Crystal & Space group & Theory & Intensity reflection coefficient at 633 nm [%] \\
\hline
La3Zn8Ag & R3m, No. 160 & ML-r2SCAN meta-GGA & 69 \\